Values estimated by a neural network for real and hypothetical materials:

Q: What does ML-r2SCAN give for Ga3ZnMg2 (space group Pmm2)?
A: The absorptive part of the interband relative permittivity at 0.5 eV is 52.

Task: estimate the ML-r2SCAN result for Ir2PdLa2 (space group Amm2).
Answer: absorptive part of the interband relative permittivity at 0.5 eV 43.2

Task: estimate the ML-r2SCAN result for CoMoP (space group P-62m).
Answer: absorptive part of the interband relative permittivity at 0.5 eV 59

Task: estimate the ML-r2SCAN result for TiMoP (space group Pnma).
Answer: absorptive part of the interband relative permittivity at 0.5 eV 66

Task: estimate the ML-r2SCAN result for ErGa8Ge3Rh6 (space group P-421m).
Answer: absorptive part of the interband relative permittivity at 0.5 eV 38.3

Q: What does ML-r2SCAN give for La14Zn29Cu7Pd7Pt3 (space group Amm2)?
A: The absorptive part of the interband relative permittivity at 0.5 eV is 96.

Q: What does ML-r2SCAN+rVV10 give for La2NO (space group P4/nmm)?
A: The absorptive part of the interband relative permittivity at 0.5 eV is 9.1.

Q: What does ML-r2SCAN give for Ir3Al4Mn11Ti2Ba4 (space group I4/mmm)?
A: The absorptive part of the interband relative permittivity at 0.5 eV is 38.6.

Q: What does ML-r2SCAN give for Ca4InSn4Ge4As3 (space group Cmm2)?
A: The absorptive part of the interband relative permittivity at 0.5 eV is 19.4.

Task: estimate the ML-r2SCAN result for Hf3Mn4 (space group I-43d).
Answer: absorptive part of the interband relative permittivity at 0.5 eV 67

Q: What does ML-r2SCAN give for Al5Pt4La2 (space group Fmmm)?
A: The absorptive part of the interband relative permittivity at 0.5 eV is 59.

Q: What does ML-r2SCAN give for Sc8Ge3NS4 (space group Cmmm)?
A: The absorptive part of the interband relative permittivity at 0.5 eV is 15.3.

Task: estimate the ML-r2SCAN result for Ga2InSc (space group P4/mmm).
Answer: absorptive part of the interband relative permittivity at 0.5 eV 30.1

Task: estimate the ML-r2SCAN result for SrPrRu2Si2 (space group Pc).
Answer: absorptive part of the interband relative permittivity at 0.5 eV 33.5

Q: What does ML-r2SCAN give for IrRhMgNb (space group Pmmm)?
A: The absorptive part of the interband relative permittivity at 0.5 eV is 42.1.

Task: estimate the ML-r2SCAN result for Rh4Ni2Lu2C (space group I4/mmm).
Answer: absorptive part of the interband relative permittivity at 0.5 eV 38.2

Q: What does ML-r2SCAN give for Ti12Ta3Mg17Ca6 (space group Pmm2)?
A: The absorptive part of the interband relative permittivity at 0.5 eV is 72.

Q: What does ML-r2SCAN+rVV10 give for Y3La9Ba4Te16 (space group R-3m)?
A: The absorptive part of the interband relative permittivity at 0.5 eV is 12.7.

Q: What does ML-r2SCAN give for Ca3CoBi2AsAu2 (space group P4/nmm)?
A: The absorptive part of the interband relative permittivity at 0.5 eV is 27.8.

Task: estimate the ML-r2SCAN result for AlZrP2 (space group P-6m2).
Answer: absorptive part of the interband relative permittivity at 0.5 eV 5.5

Q: What does ML-r2SCAN give for In4Ni4Ca3 (space group P4mm)?
A: The absorptive part of the interband relative permittivity at 0.5 eV is 85.

Task: estimate the ML-r2SCAN result for CaPtB (space group P21/c).
Answer: absorptive part of the interband relative permittivity at 0.5 eV 40.7

Task: estimate the ML-r2SCAN result for SnHfCu2 (space group Fm-3m).
Answer: absorptive part of the interband relative permittivity at 0.5 eV 14.2

Q: What does ML-r2SCAN give for Re2Al9TiZr2Tb4 (space group P6_3/mmc)?
A: The absorptive part of the interband relative permittivity at 0.5 eV is 56.

Q: What does ML-r2SCAN give for In2ZnW5 (space group I4/mmm)?
A: The absorptive part of the interband relative permittivity at 0.5 eV is 35.3.

Task: estimate the ML-r2SCAN result for Ru3GdKGeSi2 (space group P4/mmm).
Answer: absorptive part of the interband relative permittivity at 0.5 eV 25.9

Q: What does ML-r2SCAN give for InPd6Sr2P (space group R-3m)?
A: The absorptive part of the interband relative permittivity at 0.5 eV is 52.

Task: estimate the ML-r2SCAN result for Mo6AuNb (space group P4/mmm).
Answer: absorptive part of the interband relative permittivity at 0.5 eV 108

Q: What does ML-r2SCAN give for W3CAs (space group Cmcm)?
A: The absorptive part of the interband relative permittivity at 0.5 eV is 72.

Q: What does ML-r2SCAN give for Al3Nb2Ti2 (space group Cmmm)?
A: The absorptive part of the interband relative permittivity at 0.5 eV is 77.

Q: What does ML-r2SCAN give for Ga2Al3 (space group P-1)?
A: The absorptive part of the interband relative permittivity at 0.5 eV is 198.

Q: What does ML-r2SCAN give for Zn5Ni21V2 (space group Amm2)?
A: The absorptive part of the interband relative permittivity at 0.5 eV is 108.